{"compound": "Ti6MnIr5", "space_group": "Cmce", "method": "ML-r²SCAN", "formation enthalpy [eV/atom]": -0.83}
{"compound": "Y9Hf3Ni4Ir10Pd4", "space_group": "#8", "method": "ML-r²SCAN", "formation enthalpy [eV/atom]": -0.82}